Cd2InGaS5 in Cmc21; ML-r²SCAN (remark: without LO-TO splitting); ω_max(Γ) 377 cm^-1
Ba3Y2S3O15 in R-3c; ML-r²SCAN (remark: without LO-TO splitting); ω_max(Γ) 1100 cm^-1